Predictions of a model fitted to DFT for known or invented materials (not simulated directly)

Y3HgC (yttrium mercury carbide) [Imma, #74] was studied in ML-DFT (r2SCAN), where its stiffness matrix element C13 equals 48 GPa. Y5Ni5SbC [Pm, #6] was studied in ML-DFT (r2SCAN), where its stiffness matrix element C13 equals 70 GPa. SrZrGeO5 [C2/c, #15] was studied in ML-DFT (r2SCAN), where its stiffness matrix element C13 equals 57 GPa. La8FeCu3 [C222] was studied in ML-DFT (r2SCAN), where its stiffness matrix element C13 equals 24 GPa. Within ML-DFT (r2SCAN), Y2ZrGa9 intermetallic [P4/mmm, #123] is found to have a stiffness matrix element C13 of 54 GPa. Within ML-DFT (r2SCAN), CaInPd5P2 [P4/mmm] is found to have a stiffness matrix element C13 of 113 GPa. Sc2GaPd2Pt intermetallic [Cmmm, #65] was studied in ML-r2SCAN+rVV10, where its stiffness matrix element C13 equals 109 GPa. Within ML-DFT (r2SCAN), CaMgGa6 intermetallic [Pmm2, #25] is found to have a stiffness matrix element C13 of 39 GPa. Within ML-DFT (r2SCAN), Hf2CrNiS6 (hafnium chromium nickel sulfide) [P-4, #81] is found to have a stiffness matrix element C13 of 45 GPa. Sc2MoAgN [P4/mmm] was studied in ML-DFT (r2SCAN), where its stiffness matrix element C13 equals 79 GPa. Mg10Ga6Pt [P-31m] was studied in ML-DFT (r2SCAN), where its stiffness matrix element C13 equals 33 GPa. La3ScPt4 intermetallic [Pmm2, #25] was studied in ML-DFT (r2SCAN), where its stiffness matrix element C13 equals 74 GPa. Within ML-DFT (r2SCAN), KRhO2 (potassium rhodium oxide) [P63/mmc, #194] is found to have a stiffness matrix element C13 of 71 GPa. Ba3Pd2Au3 intermetallic [P-62m, #189] was studied in ML-DFT (r2SCAN), where its stiffness matrix element C13 equals 32 GPa. LaNb2Pt2 [C2/m] was studied in ML-DFT (r2SCAN), where its stiffness matrix element C13 equals 105 GPa. Within ML-DFT (r2SCAN), IrP6Au [R3m, #160] is found to have a stiffness matrix element C13 of 63 GPa.